Values estimated by a neural network for known or invented materials

With ML-r2SCAN+rVV10 with HSE06 band edges, we obtain for Fm-3m Au(110) on I41/a CaWO4(112) (remark: this method failed a lab check) an electron barrier of 1.82 eV.

With ML-DFT (r2SCAN), we obtain for SnZnMgGeN$_{4}$ (space group Pc) a static dielectric constant of 9.9.

With ML-DFT (r2SCAN), we obtain for Si$_{0.77}$Sr$_{0.23}$O$_{0.658}$N$_{0.742}$ glass (remark: a learned potential made the glass) a static dielectric constant of 8.9.

Calculations on C6H14O2S2 (space group P-1) with ML-DFT (r2SCAN) yield an electronic permittivity of 2.57.

With ML-HSE06 + SOC, we obtain for the interface of MgZnO (18.75% Mg) with MgZnO (25% Mg), strained to ZnO (10$\bar{1}$0) (remark: this method failed a lab check) a hole barrier from the first layer into the second of 0.07 eV.

With ML-r2SCAN with HSE06 band edges, we obtain for a film of LaCu$_{2}$ on SiGe (001) (remark: this method failed a lab check) an electron barrier of 0.37 eV.

Calculations on chlorine in silver at 600 K with ML-DFT (r2SCAN) yield a free energy of segregation to grain boundaries of -0.49 eV.

Calculations on Sm$_{2}$O$_{2}$Te (101) [I4/mmm] grown on CdTe (110) [F$\bar{4}$3m] with ML-r2SCAN+rVV10 with HSE06 band edges (remark: 4f levels left out) yield a valence offset (film less substrate) of 0.35 eV.

Calculations on a dilute Au solute in Sb (space group I4$_{1}$/amd) with ML-DFT (r2SCAN) yield a heat of solution from its element of 0.21 eV.

With ML-DFT (r2SCAN), we obtain for the (001) surface of KAlTiO4 (space group P4122) an ionization energy of 4.39 eV.

Calculations on H at an interstitial site in BiSr$_{2}$As$_{3}$O$_{11}$ (space group P$\bar{1}$) with ML-hybrid DFT (HSE06) (remark: further charges may be stable) yield a transition level above valence band (+1/0) of 3.31 eV.

With ML-DFT (r2SCAN), we obtain for Sc$_{5}$Y$_{5}$La$_{8}$ (space group Fmm2) a plasma frequency of 2.07 eV.

With ML-r2SCAN+rVV10 with HSE06 band edges, we obtain for Ag on the Sn site in SnBeAg$_{2}$Se$_{4}$ (space group I$\bar{4}$) (remark: further charges may be stable) a transition level above valence band (0/-1) of 0.66 eV.

Calculations on CuCoSc$_{4}$Y (space group Ama2) with ML-DFT (r2SCAN) yield a bulk modulus of 66 GPa.

Calculations on Mo$_{2}$Cr$_{6}$Ti (space group C2/m) with ML-DFT (r2SCAN) yield a shear modulus of 98 GPa.

Calculations on RhHf deposited on SiO$_{2}$ with ML-DFT (r2SCAN) (remark: a learned potential made the glass; this method failed a lab check) yield an effective work function of 3.89 eV.

Calculations on a film of LaNi$_{5}$ on SiGe (110) with ML-DFT (r2SCAN) yield an interface energy of -0.75 J/m².

With ML-DFT (r2SCAN), we obtain for MoNi$_{2}$Fe$_{4}$ (space group P2/m) a formation energy of 0.05 eV/atom.

With ML-RPBE, we obtain for the (10-1) surface of BaNiSn (space group P21/c) an adsorption energy of O by RPBE of -0.89 eV.

Calculations on P63mc AlN(11-20) on Pm-3m SrTiO3(110) with ML-r2SCAN+rVV10 (remark: this method failed a lab check) yield a work of separation of 1.86 J/m².

Calculations on the (121) SrMg$_{2}$N$_{2}$ surface (space group Ibam) with ML-DFT (r2SCAN) yield a surface energy of 1.05 J/m2.

Calculations on Sr$_{2}$NH (space group R$\bar{3}$m) with ML-DD-RSH-CAM with spin-orbit coupling yield a predicted band gap of 3.24 eV.

With ML-r2SCAN with HSE06 band edges, we obtain for CuAl2 on Ga2AsSb(110) (remark: this method failed a lab check) an electron barrier of 0.11 eV.

Calculations on ZnCaSiS$_{4}$ (space group Cmcm) with ML-DFT (r2SCAN) yield a formation energy of -1.23 eV/atom.